According to ML-r²SCAN, La2NiCuGe4 (space group Amm2) has a shear modulus of elasticity of 54 GPa.